Estimates, from a fitted model

Recall: the ML-estimated hardness of NaInP₂S₆ is 2.4 GPa.

Summary
CeAg2As2
ML-estimated specific electrical resistance: 178 μΩ-cm